README: all listed values are machine-learned estimates of what the stated method would give and should not be cited as calculations or measurements. Some random noise has been added.

The value we adopt for the ML-predicted HSE06 binding energy (drop in energy from two distant neutral defects to one neutral pair) of Y substituting for Si directly beside Ru at a site normally held by Si in SiGe (F-43m) is about 0.6 eV.
Checked the ML-predicted r2SCAN bulk-to-interface segregation energy for the Mo_i defect at the plane of contact between Sn and Si(110) (remark: an idealized interface) and got -2.3 eV.
Note that the ML-predicted HSE06 pair binding energy (energy of the isolated neutral defects minus that of the neutral pair) for substitutional Hf on the Si site immediately neighbouring an interstitial Zn atom in 4H-SiC is 0.64 eV.
Modelling the N_i defect at the SiGe(110) face beneath a layer of Ir (fcc) (remark: an idealized interface) with ML-predicted r2SCAN, one finds that the segregation energy per atom (most stable interface position minus a position inside the semiconductor) is about -1.3 eV.
For reference, the ML-predicted HSE06 defect-pair binding energy for substitutional Cu in the first coordination shell of interstitial Cr in germanium (remark: all defects neutral) is 2.1 eV.
At the ML-predicted HSE06 level, the binding energy (cost of moving the two defects far apart, all species neutral) for SiGe, ordered as zinc blende (the real alloy is random) containing Ca at a site normally held by Ge and the Re-on-Si substitution as nearest neighbours is 2.5 eV.
ML-predicted HSE06 neutral-pair binding energy for the Ni interstitial as a nearest neighbour of Li substituting for Zr in zircon, ZrSiO4: 7.9 eV.
ML-predicted r2SCAN puts the film-substrate work of separation (including relaxation, with the impurity remaining on the surface where it is more stable) for Hf(0001) in contact with Pd2Si(11-21) (Fe2P structure) across an interface containing N at a dose of 8.5e14 cm^-2 (remark: not checked against measurements) at 1.4 J/m².
Property: binding energy (separated minus paired, all defects neutral); system: a complex of one Zr atom in place of a host Si atom and a single H atom replacing Ge at nearest-neighbour separation in SiGe, ordered as zinc blende (the real alloy is random); ML-predicted HSE06 value: 2.4 eV.
The ML-predicted HSE06 value of the association energy (energy released on pairing, with all species neutral) for the Cu interstitial adjacent to interstitial Zr in SiGe, ordered as zinc blende (the real alloy is random) is 0.7 eV.
System: the nearest-neighbour pair of a vacant lattice site and substitutional Be on the Ge site in Ge; functional: ML-predicted HSE06; pair stabilization energy (energy saved by combining two neutral defects into a neutral complex): 0.7 eV.
Based on ML-predicted HSE06, the pair binding energy (energy of the isolated neutral defects minus that of the neutral pair) for cubic BN with one Fe atom in an interstitial position sitting right next to one B atom in an interstitial position is estimated at about 1.6 eV.
Going by ML-predicted r2SCAN, the segregation energy per atom (most stable interface position minus a position inside the semiconductor) for one As atom in place of a host Si atom at the buried interface of PtSn2-covered Si(001) (remark: an idealized interface) should be -0.6 eV.
Note that the ML-predicted HSE06 pair stabilization energy (energy saved by combining two neutral defects into a neutral complex) for the nearest-neighbour configuration of one Se atom in place of a host N atom and In occupying one Si site in β-Si3N4 is 5.23 eV.
Going by ML-predicted r2SCAN, the work of separation (relaxed, with the impurity staying on whichever surface gives the lower energy) for Cu(001) on ζ-Fe2N-type Mo2C(111) with 8.2 atoms/nm² of N between them (remark: not checked against measurements) should be 1.9 J/m².
Q: What is the ML-predicted HSE06 pairwise binding energy for substitutional H on the S site with the S monovacancy as its nearest neighbour in zinc-blende ZnS (remark: all defects neutral)? A: about 2.3 eV.
